Machine-learning estimates, not calculations

zinc-blende GaAs (F-43m), Cl_i interstitial beside lithium substituting for gallium by ML-estimated HSE06 → energy lowering upon pairing, Li_Ga(-1) + Cl_i(+1) → Li_Ga–Cl_i(0) 1.26 eV
cubic Y2O3, Mo on the Y sublattice and C occupying one O site side by side by ML-predicted HSE06 → binding energy associated with C_O(-2) + Mo_Y(-1) → C_O–Mo_Y(-3) 0.68 eV
zircon (ZrSiO4), one Y atom in place of a host Si atom and substitutional Hf on the Zr site on neighbouring sites by estimated HSE06 → complex binding energy with E_F at the valence band's top 0.16 eV
silicon, nearest-neighbour configuration of a single Pd atom replacing Si and one Pd atom in place of a host Si atom by ML-HSE06 → pair binding energy (Pd_Si(-1) + Pd_Si(0) → Pd_Si–Pd_Si(-1)) 1.25 eV